Estimated by a model fitted to DFT

[estimated HSE06] monoclinic HfO2 (space group P21/c), nearest-neighbour pair of a single O vacancy and P on the O sublattice: binding energy (positive if they attract) (P_O(-1) + v_O(-2) → P_O–v_O(-3)) = 0.19 eV
[ML-predicted HSE06] wurtzite GaN (space group P63mc), C on N's site next to Te on N's site (remark: shallow levels aren't counted): +1/0 ionization level above the VBM = 0.97 eV
[surrogate HSE06] zinc-blende ZnSe, nearest-neighbor pair of substitutional Mo on the Zn sublattice and Mg in place of one Zn atom (remark: shallow levels aren't counted): 0/-1 level relative to the VBM = 2.41 eV
[ML-HSE06] 4H-SiC, Co at an interstitial site paired with the O interstitial at nearest-neighbour distance: binding energy associated with Co_i(+1) + O_i(-2) → Co_i–O_i(-1) = 1.7 eV
[ML-estimated HSE06] bixbyite In2O3, Hf on In's site next to a vacancy of O: charge-conserving binding energy for Hf_In(+1) + v_O(+1) + e⁻ → Hf_In–v_O(+1) = -0.56 eV
[ML-estimated HSE06] silicon-I, defect pair of interstitial iron and interstitial vanadium: binding energy (positive if they attract) (Fermi level at the conduction band's bottom) = 0.74 eV
[ML-estimated r2SCAN] ZrO2, interstitial Ge atom in the -2 charge state, monoclinic: long-range migration barrier = 1.86 eV
[surrogate HSE06] zinc-blende GaP, Li_Ga-Cl_i complex (remark: shallow levels aren't counted): charge transition level (-1/-2) below the conduction band minimum = 0.29 eV
[surrogate HSE06] θ-Al2O3, Nb_Al-V_Al pair (remark: shallow levels aren't counted): thermodynamic +2/+1 level above the valence band = 0.23 eV
[ML-HSE06] hafnon, HfSiO4, Cu_Hf-F_O complex (remark: shallow levels aren't counted): thermodynamic charge transition level (-2/-4) from the valence band = 6.62 eV
[ML-predicted HSE06] bulk 2H-WS2, 1NN complex of the N_S substitutional defect with K at an interstitial site: charge-neutral pair binding energy = 2.04 eV
[estimated HSE06] wurtzite ZnO, Pd on interstitial sites carrying total charge +2: energy barrier for diffusion (excluding formation) = 1.07 eV
[ML-HSE06] α-quartz SiO2, Ag substituting for Si directly beside interstitial Na: pair binding energy for a Fermi level at mid-gap = 2.85 eV
[ML-HSE06] HfZrO4 (space group Pc), interstitial Na and a single Ti atom replacing Zr on neighbouring sites, an ordered alloy: complex binding energy for total charge +1 = 0.32 eV
[ML-HSE06] InGaZnO4 (space group P2/m), nitrogen substituting for oxygen next to silicon substituting for zinc, an ordered alloy (remark: shallow levels aren't counted): transition level above valence band (+2/+1) = 0.79 eV
[estimated r2SCAN] BAs (space group F-43m), O atom at an interstitial site in charge state -2, zinc-blende: hopping barrier for long-range diffusion = 1.74 eV
[surrogate r2SCAN] ZnS, 0 state of substitutional Hf on the Zn sublattice diffusing with a Zn vacancy, zinc-blende: rate-limiting migration barrier = 1.65 eV
[surrogate HSE06] rutile TiO2 (space group P42/mnm), complex of the Ga_Ti substitutional defect and a single Ni interstitial at nearest-neighbour separation (remark: shallow levels aren't counted): +3/+2 level, VBM-referenced = 0.25 eV
[ML-HSE06] BN (space group F-43m), S-on-N substitution as a nearest neighbour of substitutional Al on the B site: binding energy (positive if they attract) (Al_B(0) + S_N(+1) → Al_B–S_N(+1)) = -0.63 eV
[ML-HSE06] SiGe, ordered as zinc blende (the real alloy is random), single H interstitial directly beside one N atom in an interstitial position: Fermi-level-dependent binding energy at the valence band's top = 1.25 eV
[surrogate HSE06] rutile GeO2, F on O's site next to W on Ge's site (remark: shallow levels aren't counted): +3/+2 thermodynamic level (from VBM) = 2.15 eV